Properties predicted by machine learning for possibly hypothetical materials (not first-principles results):

ML-r2SCAN+rVV10 run on SrCa2SnTe4 (110) surface (Pmm2) finished: surface energy = 0.48 J/m2